Estimated by a model fitted to DFT

| Crystal | Method | Remark | Work per unit area to separate the interface into two free surfaces [J m⁻²] |
|---|---|---|---|
| Fm-3m Au(100) on P4mm BaTiO3(110) | ML-predicted r2SCAN+rVV10 | this method failed a lab check: work of separation | 0.77 |
| I4mm BaSrTi2O6(100) [perovskite (110)] on P63mc GaN(11-20) | ML-predicted r2SCAN+rVV10 | - | 1.19 |